Estimates for ideal, clean interfaces

Task: estimate the ML-r2SCAN+rVV10 result for BaAg5(11-21) on an In(001) substrate.
Answer: interface separation energy 1.5 J/m²

Q: What does ML-r2SCAN+rVV10 give for Cmc21 Si2N2O(010) on Fm-3m SrCl2(111)?
A: The interface separation energy is 0.8 J/m².